| Compound | Space group | Theory | Estimated smallest direct gap [eV] |
|---|---|---|---|
| C₁₆H₁₄Cl₂N₂O₂ | P-1 | ML-HSE06 | 3.57 |